Estimates from a network trained on simulations for materials that may not exist.

When the H_B defect in C11H16BNO4 (P2_1) is calculated with ML-HSE06 hybrid DFT (remark: further charges may be stable), the transition level above valence band (+1/0) is 1.02 eV.
We ran ML-r2SCAN with HSE06 band edges on U vacancy in Rb2BaUTe4 (P2/m) (in the growth that favours it most) (remark: further charges may be stable) and found that its formation energy with Fermi level in mid gap is 1.93 eV.
We ran ML-r2SCAN meta-GGA on Rh and Hf on each other's sites in HfRh3B2 (P6/mmm) (charge: 0) and found that its energy to exchange two nearby atoms is 2.86 eV.
When Pm-3m HoMg(110) on I4/mcm Zr2Si(211) is calculated with ML-r2SCAN+rVV10 (remark: this method failed a lab check), the work of separation is 2.65 J/m².
We ran ML-r2SCAN+rVV10 on InGe4Zr (P63mc) and found that its shear modulus is 44.5 GPa.
We ran ML-r2SCAN meta-GGA on PtBeCa (P-6m2) and found that its estimated band gap is 0.00 eV.
We ran an ML model of the study of a defect (r2SCAN, against HSE06's band edges) on the Sn_Si defect in MgCaSi2O6 (P2_12_12_1) (remark: further charges may be stable) and found that its defect's formation energy in mid-gap, under the growth that favours it is 1.59 eV.
We ran ML-r2SCAN+rVV10 on non-crystalline Si30Se38Nb32 (remark: a learned potential made the glass) and found that its formation energy is -0.45 eV/atom.
We ran ML-r2SCAN meta-GGA on Sc5Mg (Cm) and found that its shear modulus is 32.2 GPa.
We ran ML-HSE06 hybrid DFT on CsBeAlTe2Se (C2221) and found that its estimated band gap is 3.04 eV.
When the Al0.625Ga0.375As0.6875P0.3125/Zn0.875Cd0.125S0.75Te0.25 interface, pseudomorphic on Zn0.75Cd0.25Se(001) is calculated with ML-HSE06+SOC (remark: this method failed a lab check), the hole barrier from the first layer into the second is 0.36 eV.
We ran an ML model of the study of a defect (r2SCAN, against HSE06's band edges) on interstitial H in Ba2AlNbO6 (R-3m) (remark: further charges may be stable) and found that its defect's formation energy in mid-gap, under the growth that favours it is 0.58 eV.